Wherever a method is named below, the value is a machine-learned estimate of what it would give, not a calculation or measurement. Some random noise has been added.

If estimated HSE06 hybrid DFT is used for a Cl substitutional on As adjacent to Fe in an interstitial position in CuAu-type InGaAs2 (chemically ordered alloy), the resulting binding energy (positive if they attract) (between neutral defects) is about 0.74 eV.
Based on estimated HSE06 hybrid DFT, the E_b (energy released on pairing) for neutral pair from neutral constituents for the Mn_i-Nb_Si complex in zinc blende SiGe (long-range-ordered alloy) is estimated at 1.4 eV.
Estimated HSE06 hybrid DFT interstitial trapping energy for a vacancy decorated with two In on adjacent substitutional sites in diamond-cubic Ge (Fd-3m) with a single Mn interstitial attached (remark: all defects neutral): 2.2 eV.
Within estimated r2SCAN meta-GGA, the segregation energy per atom (most stable interface position minus a position inside the semiconductor) for NbS on Si(001) with Mn at an interstitial site at the interface (remark: an idealized interface) comes to about -1.5 eV.
Estimated HSE06 hybrid DFT predicts the incremental binding energy (separate cluster and interstitial minus the combined complex, all neutral) for the vacancy-centred SeV cluster in germanium (Ge) with an extra Ni atom between lattice sites attached to be 2.9 eV.
Estimated HSE06 hybrid DFT binding energy for neutral defects (energy released on pairing) for a pair made of nickel incorporated on the silicon sublattice and interstitial copper in zinc-blende Si0.5Ge0.5 (an ordered alloy): 1.4 eV.
